Approximate values from a learned model for materials that may not exist (not first-principles results)

Task: estimate the ML-r2SCAN+rVV10 result for amorphous Ga18As14Te68 (remark: a learned potential made the glass).
Answer: tensile modulus 22 GPa

Q: What does ML-r2SCAN+rVV10 give for amorphous Al80Zr12Mg6La2 oxide (remark: a learned potential made the glass)?
A: The tensile modulus is 148 GPa.

Q: What does ML-r²SCAN give for Fe₆₅La₁₆B₁₉ metallic glass (remark: a learned potential made the glass; the modulus is about 15% above a fully relaxed glass's)?
A: The tensile modulus is 90 GPa.

Task: estimate the ML-r²SCAN result for amorphous Fe72Ta14C8Co6 (remark: a learned potential made the glass; the modulus is about 15% above a fully relaxed glass's).
Answer: tensile modulus 154 GPa

Task: estimate the ML-r2SCAN+rVV10 result for amorphous Al69Au31 oxynitride with 52% N (remark: a learned potential made the glass).
Answer: tensile modulus 144 GPa

Q: What does ML-r2SCAN+rVV10 give for amorphous In49Ge17Se34 (remark: a learned potential made the glass)?
A: The tensile modulus is 41 GPa.

Task: estimate the ML-r2SCAN+rVV10 result for a-P₄Te₆₃Se₃₃ (remark: a learned potential made the glass).
Answer: tensile modulus 17 GPa

Q: What does ML-r²SCAN give for Nb₅₂W₄₈ metallic glass (remark: a learned potential made the glass; the modulus is about 15% above a fully relaxed glass's)?
A: The tensile modulus is 149 GPa.

Task: estimate the ML-r2SCAN+rVV10 result for amorphous 56.7SnO₂·23.5WO₃·7In₂O₃·12.8ZnO (remark: a learned potential made the glass).
Answer: tensile modulus 98 GPa

Task: estimate the ML-r2SCAN+rVV10 result for amorphous Al66Mg27La4Hf3 oxide (remark: a learned potential made the glass).
Answer: tensile modulus 136 GPa

Q: What does ML-r2SCAN+rVV10 give for amorphous 74.3TiO₂·20.9ZrO₂·4.7La₂O₃ (remark: a learned potential made the glass)?
A: The tensile modulus is 122 GPa.

Task: estimate the ML-r2SCAN+rVV10 result for a-Ba₄₅As₁₃Te₄₂ (remark: a learned potential made the glass).
Answer: tensile modulus 28 GPa

Task: estimate the ML-r2SCAN+rVV10 result for amorphous Ga21Ge5Te41S33 (remark: a learned potential made the glass).
Answer: tensile modulus 26 GPa

Q: What does ML-r2SCAN+rVV10 give for amorphous Si41Zr31Ta21Y7 oxide (remark: a learned potential made the glass)?
A: The tensile modulus is 85 GPa.

Task: estimate the ML-r2SCAN+rVV10 result for amorphous 94.2TiO₂·5.8Bi₂O₃ (remark: a learned potential made the glass).
Answer: tensile modulus 114 GPa

Q: What does ML-r2SCAN+rVV10 give for amorphous Ta31Al26Zr23Na20 oxide (remark: a learned potential made the glass)?
A: The tensile modulus is 98 GPa.